## orthorhombic Sc$_{3}$IrGe$_{3}$ [Pnma, no. 62]
ML-r²SCAN results
shear modulus: 67 GPa

## trigonal Li$_{2}$O$_{2}$Se [P$\bar{3}$m1, no. 164]
ML-r²SCAN results
predicted band gap: 0.29 eV

## triclinic H$_{31}$C$_{30}$BrN$_{2}$O$_{6}$ [P$\bar{1}$, no. 2]
ML-r²SCAN results
shear modulus: 4.76 GPa

## a-As$_{47}$Ge$_{19}$Te$_{34}$
ML-r2SCAN+rVV10 results
remark: a learned potential made the glass
material density: 5.16 g cm⁻³

## rhombohedral NbAs$_{2}$O$_{5}$ [R3, no. 146]
ML-HSE06 results
E$_{f}$: -1.72 eV atom⁻¹

## amorphous HfO$_{2}$/crystalline Re$_{3}$W interface
ML-r²SCAN results
remark: a learned potential made the glass; this method failed a lab check
effective work function (EWF): 4.26 eV

## a-Ga$_{17}$Pd$_{7}$Se$_{7}$Te$_{69}$
ML-HSE06 results
remark: a learned potential made the glass
predicted band gap excluding tail states: 1.35 eV

## PtBi on ZnTe(110)
ML-r2SCAN with HSE06 band edges results
remark: this method failed a lab check
electron Schottky barrier: 1.29 eV